Surrogate-model predictions

{"formula": "P6/mmm ThIr5(11-21) on Pnma GeSe(100)", "xc": "surrogate r²SCAN+rVV10", "remark": "this method failed a lab check: work of separation", "work of separation [J/m²]": 2.23}